Surrogate-model predictions

- monoclinic HfO2, complex of Nb replacing a Hf atom and substitutional Si on the O sublattice: ML-estimated HSE06 binding energy of the -1 complex 1.76 eV